Note: every value here is a machine-learned estimate of the named method's result; none was calculated or measured. Some random noise has been added.

Based on ML-predicted r2SCAN, the interface segregation energy (lowest-energy interface site minus semiconductor bulk site) for substitutional Zn on the Si site at the interface that Si(001) forms with ScGe (remark: an idealized interface) is estimated at -1.89 eV.
If ML-predicted r2SCAN is used for Ta(110) in contact with tetragonal zirconia-type HfO2(001) across an interface containing 5.2 atoms/nm² of P (remark: not checked against measurements), the resulting relaxed work of adhesion is about 0.9 J/m2.
This section concerns Re substituting for Ge and the Sc-on-Si substitution on neighbouring sites in SiGe, whose pairing energy (isolated neutral defects minus neutral pair, positive if bound) in ML-predicted HSE06 is 1.7 eV.
Property: binding energy (neutral pair relative to its separate neutral parts, positive if bound); system: the Nb interstitial directly beside the H-on-O substitution in ZrSiO4; ML-predicted HSE06 value: 1.7 eV.
For a single Al atom replacing Ge in the interfacial region of La/Ge(001) (remark: an idealized interface), ML-predicted r2SCAN gives the solute segregation energy (energy with the dopant at its preferred interface site less that with it in the semiconductor) as -1.2 eV.
If you need the impurity-modified work of separation for PtSi(111) (MnP structure) coated with Bi(0001), with 0.71 ML of S at the boundary (remark: not checked against measurements), ML-predicted r2SCAN gives about 0.3 J/m².
ML-predicted r2SCAN puts the energy of segregation (dopant at the optimal interface site minus dopant in the semiconductor) for substitutional In on the Si site sitting between the VIr film and the Si(111) surface (remark: an idealized interface) at about -1.1 eV.
In the case of the W(110)/CuAl2-type Ta2B(101) interface with 1/3 ML of F (remark: this method has passed no lab check, and failed one on pairs that react), the relaxed work of separation from ML-predicted r2SCAN+rVV10 is about 2.2 J/m².
The ML-predicted HSE06 number for the neutral-state binding energy of cubic BN containing one Ru atom in place of a host B atom and one Mn atom in an interstitial position as nearest neighbours is 0.33 eV.
With the ML-predicted HSE06 functional, the pairwise binding energy for the 1NN complex of the Sb_N substitutional defect with a single Fe interstitial in wurtzite AlN (remark: all defects neutral) works out to about 1.1 eV.
Method: ML-predicted HSE06; property: defect-defect binding energy; structure: the Br_Ge substitutional defect immediately neighbouring O occupying one Si site in SiGe, ordered as zinc blende (the real alloy is random) (remark: all defects neutral); value: 2.54 eV.
Estimated relaxed work of separation for a layer of Ag(111) on a substrate of orthorhombic perovskite-type LaScO3(001) with a sheet density of 5.7e14 Mn atoms per cm² sandwiched between them (remark: this method failed a lab check: a work of adhesion's change between two substrates) (ML-predicted r2SCAN+rVV10): 1.6 J/m².
The ML-predicted r2SCAN value of the relaxed film-substrate work of separation for Ag(001) on FeB-type HfSi(111) with 1.0e15 Zr atoms per square centimetre trapped beneath the film (remark: not checked against measurements) is 2.4 J/m².
